A neutral As vacancy in Gd2AsP in P-4m2 (under arsenic-rich conditions) was studied in ML-DFT-r2SCAN, where its ΔE_f equals 3.32 eV.
The (11-22) face of Zr5Si3 in P6_3/mcm was studied in ML-DFT-r2SCAN, where its work function φ equals 3.65 eV.
Within ML-r²SCAN+rVV10, GaCu2AgBr3Cl3 in Cm is found to have a m_e* of 0.37 m0.
The (10-10) face of ZrSc2In7Po21S7O in P3m1 was studied in ML-RPBE, where its ΔE_H (RPBE) equals -0.14 eV.
Be4AlC2HS in P6_3mc was studied in ML-DFT-r2SCAN (remark: without LO-TO splitting), where its highest-frequency Γ mode without LO–TO splitting equals 1422 cm⁻¹.
The (103) face of ZrSn in P4/mmm was studied in ML-r²SCAN+rVV10, where its work function φ equals 4.04 eV.
Within ML-DFT-r2SCAN, a-SiO2/a-HfO2 (oxide layer: 75% Tb + 25% Sn) (remark: a learned potential made the glass; this method failed a lab check; the HfO2 is largely crystalline) is found to have a threshold voltage shift of -0.333 V.
Within ML-DFT-r2SCAN, N in Al at 800 K is found to have an intergranular segregation free energy of -0.32 eV.
amorphous SiAlOxNy (Si:Al = 59.5:40.5, O:N = 67:33) was studied in ML-DFT-HSE06 (remark: a learned potential made the glass), where its predicted bandgap with tail states equals 4.55 eV.
V (110) on an YTaO4 (−111) (M′-fergusonite structure) substrate was studied in ML-r²SCAN+rVV10 with HSE06 band edges, where its n-type SBH equals 1.37 eV.
the diamond (110)/Hf2Ni interface was studied in ML-DFT-r2SCAN, where its energy per unit interface area equals 2.91 J/m².
Within ML-DD-RSH-CAM, a Sb-for-O substitution in clinobarylite (BaBe2Si2O7) (remark: further charges may be stable) is found to have a (0/-) acceptor level above the valence band of 5.88 eV.
Within ML-DFT-r2SCAN, N in W at 750 K is found to have an intergranular segregation free energy of -2.80 eV.
Within ML-DFT-r2SCAN, the (10-3) face of BaGaAl2SiN5 in P2_1 is found to have a specific surface energy of 1.52 J/m².
Re6CN in P6_3/mmc was studied in ML-DFT-PBEsol, where its intrinsic resistivity at 300 K equals 19.4 μΩ cm.
VSi2 on GaSb(110) was studied in ML-DFT-r2SCAN, where its energy per unit interface area equals 1.57 J/m².
SrMg6Ga4 in P-6m2 was studied in ML-DFT-r2SCAN, where its predicted energy gap equals 0.00 eV.
The (100) face of Ti4Mn3Ni7P4O32 in P2_1/c (from the bulk band edges) was studied in ML-r²SCAN+U, where its valence band maximum below the vacuum level equals 6.85 eV.
Within ML-r²SCAN with HSE06's shift, amorphous SiLaBZrOxNy (Si:La:B:Zr = 54:34:6:6, O:N = 60:40) (remark: a learned potential made the glass; this method failed a lab check) is found to have a predicted E_g (Tauc) of 4.12 eV.
Within ML-DFT-HSE06, Cu2FeO4 in I4_1/a is found to have an ion-clamped dielectric constant of 8.7.
Ag (111) on a MgF2 (110) (rutile structure) substrate was studied in ML-r²SCAN+rVV10 with HSE06 band edges, where its n-type SBH equals 2.78 eV.
The (011) face of Sn3Bi3Sb in P-1 was studied in ML-r²SCAN+rVV10, where its specific surface energy equals 0.48 J/m².
Within ML-r²SCAN+rVV10, RuAl (100) (Pm-3m) on top of ZrRu (100) (Pm-3m), coincidence cell 3 (remark: this method failed a lab check) is found to have a work of separation of 6.23 J/m².
amorphous InYOxNy (In:Y = 78:22, O:N = 67:33) was studied in ML-r²SCAN+rVV10 (remark: a learned potential made the glass), where its Young's modulus of elasticity equals 104 GPa.